Surrogate-model predictions

## hafnon, HfSiO4, nearest-neighbour pair of Al on the Si sublattice and a single Hf vacancy
estimated HSE06 results
remark: shallow levels aren't counted
CBM-referenced depth of ε(+1/0): 6.29 eV

## diamond-cubic Ge, C-on-Ge substitution immediately neighbouring one F atom in place of a host Ge atom
ML-predicted HSE06 results
remark: shallow levels aren't counted
depth of the 0/-1 level below the CBM: 0.16 eV

## 4H-SiC in P63mc, nearest-neighbor pair of iodine substituting for silicon and beryllium substituting for silicon
ML-predicted HSE06 results
remark: shallow levels aren't counted
transition level below conduction band (0/-1): 1.12 eV